{"compound": "cubic Hf3TiN4", "space_group": "Pm-3m, no. 221", "system": "N vacancy diffusion, path: the easiest", "method": "ML-r²SCAN on a learned potential's paths", "migration energy ΔEm [eV]": 2.87}